Output of a DFT surrogate for known or invented materials:

ML-r2SCAN+rVV10 with HSE06 band edges run on scandium nitride (100) (Fm-3m)/calcium tungstate (001) (I41/a) heterojunction finished: barrier height for holes going from ScN to CaWO4 = 4.10 eV